formula, symmetry, theory, lightness (L*)
tetragonal AuHfIn, I4mm, ML-r²SCAN, 78.2
orthorhombic ordered Ba0.5Sr0.5La5, Cmc21, ML-r²SCAN, 86.2
rhombohedral BiPd8Sr3, R3m, ML-r²SCAN, 77.6
tetragonal Al2Ru3Zn, P4/mmm, ML-r²SCAN, 66.6
orthorhombic AgIn5Zr6, Cmmm, ML-r²SCAN, 73.2
monoclinic Ac2Ni7Si4V, C2/c, ML-r²SCAN, 77.1
orthorhombic C2Ru13Sc3, Pmm2, ML-r²SCAN, 83.2
trigonal Ca3Ga2Mg3Pt4Zn3, P-31m, ML-r²SCAN, 83.9
tetragonal AuCuSb2Sr, I-4m2, ML-r²SCAN, 74.9
Er4YAl15, R-3m, ML-r²SCAN, 82.6
orthorhombic Ba3Ca36Ga2Sn2Y5, Cmce, ML-r²SCAN, 82.6
tetragonal BCa2Pd6, P4/mmm, ML-r²SCAN, 79.3
orthorhombic Cr3OPd, Cmcm, ML-r²SCAN, 75.6
Ba3Au4Al4, Cmcm, ML-r²SCAN, 76.1
Sr2Sn2Bi4Au9, R3, ML-r²SCAN, 83.6
cubic BaSe6SrTaZr, F-43m, ML-r²SCAN, 63.5
monoclinic Ir4La6PtRhTe2, Cm, ML-r2SCAN+rVV10, 73.6
trigonal Ir3LuTe2, P-3m1, ML-r²SCAN, 75.8
orthorhombic Cr5Ru6Sb, Immm, ML-r²SCAN, 82.1
Ca3La3Pd4, Amm2, ML-r²SCAN, 75.8
tetragonal Ir2LaSi, I41/amd, ML-r²SCAN, 77.5
hexagonal CuGe2Sc6, P-62m, ML-r²SCAN, 71.9
Ni5Al6, Immm, ML-r²SCAN, 70.1
hexagonal BCu2Y, P6222, ML-r²SCAN, 76.5
monoclinic AuMg19Sr4Zn3, C2/m, ML-r²SCAN, 89.7
O6Pd2Al, C2/m, ML-r²SCAN, 59.4
ZrAuZn2, Cmcm, ML-r²SCAN, 78.8
monoclinic Ag5Ba2Ca4, P2/m, ML-r²SCAN, 82.7
trigonal FePd2Rh2, P-3m1, ML-r²SCAN, 87.1
HfSnCu, P4/nmm, ML-r2SCAN+rVV10, 76.0
cubic BRh6Y2, Fm-3m, ML-r²SCAN, 75.4
trigonal Al3Ru2Sn4, P3m1, ML-r²SCAN, 77.3